- ScNb4Te4 (space group No. 87), Nb vacancy migration, path: the easiest: ML-r²SCAN+rVV10 on a learned potential's paths activation energy for migration 2.2 eV
- melt-quenched amorphous Si–B–O–N (30.8 at.% Si, 3.8 at.% B, 61.5 at.% O and 3.9 at.% N): ML-r2SCAN meta-GGA (remark: a learned potential made the glass) low-frequency dielectric constant 3.9
- P63/mmc InGaO3(11-20) on Fd-3m CoAl2O4(111): ML-r²SCAN+rVV10 with HSE06 band edges valence band offset of InGaO3 with respect to CoAl2O4 -1.6 eV
- β-Al0.25In0.5Ga1.25O3/β-(AlxGa1−x)2O3 (x = 0.625) interface on β-AlGaO3(−201): an ML model of a dielectric-dependent hybrid with spin–orbit coupling (remark: this method failed a lab check) valence band offset of β-Al0.25In0.5Ga1.25O3 with respect to β-Al1.25Ga0.75O3 0.8 eV
- WNi4–ZnTe(110) interface: ML-r2SCAN meta-GGA interfacial energy γ 1.3 J/m2
- Cu2SiSe3(010) (Cc) on top of Al2O3(0001) (R-3c): ML-r²SCAN+rVV10 (remark: this method failed a lab check) work of interfacial separation 0.9 J/m2
- BaCo2O4 (space group I41/a): ML-r2SCAN meta-GGA average electron effective mass 8 m0
- Si(110) (Fd-3m)/Ag2GeS3(010) (Cmc21) heterostructure: ML-r²SCAN+rVV10 with HSE06 band edges valence band offset of Si with respect to Ag2GeS3 0.5 eV
- Pnma LaGaO3(110) on Pnnm CaCl2(100): ML-r²SCAN+rVV10 (remark: this method failed a lab check) work of interfacial separation 1.0 J/m2
- melt-quenched amorphous AsSbTeS (atomic ratio As:Sb:Te:S = 15:16:16:53): ML-HSE06 hybrid DFT (remark: a learned potential made the glass) predicted Eg excluding tail states 1.9 eV
- SnAl2O4 (space group No. 63), Co atom occupying a Sn lattice site (Co(Sn)): ML-DD-RSH-CAM (remark: further charges may be stable) donor level (+1/0) above Ev 1.0 eV
- Hf (space group No. 194), dilute-limit Au incorporation: ML-r2SCAN meta-GGA solution energy relative to the elemental solute -0.5 eV
- Ca3Mg2Ag5Te5Br5 (space group No. 166): ML-r²SCAN+rVV10 (remark: without LO-TO splitting) top zone-centre optical mode 262 cm^-1
- ThTaZnGa3 (space group C2): ML-r2SCAN meta-GGA predicted VBM–CBM gap 0.0 eV
- Na2Cu(NO3)4 (space group No. 14): ML-HSE06 hybrid DFT electronic contribution to the dielectric constant 2.3
- Ca2Al2O5 (space group No. 69), Na atom occupying a Ca lattice site (Na(Ca)): ML-r²SCAN with HSE06 band edges (remark: further charges may be stable) acceptor level (0/-1) above Ev 1.0 eV